# Estimates from a network trained on simulations (not calculations)

Within ML-r2SCAN+rVV10 with HSE06 band edges, an In-on-Bi antisite in Bi1 In1 Se3 (Pnma) (at the chemical potential limit most favorable to the defect) (remark: further charges may be stable) is found to have a defect formation energy at mid-gap of 0.5 eV.